According to ML-r2SCAN+rVV10 with HSE06 band edges, a magnesium chloride (0001)/Sr3Sn2O7 (100) stack has a valence band step from Sr3Sn2O7 to MgCl2 of -3.63 eV.
According to ML-DFT (r2SCAN), the Ti-Mg-Zn compound Ti5MgZn6 [Immm] has a formation energy of -0.21 eV atom⁻¹.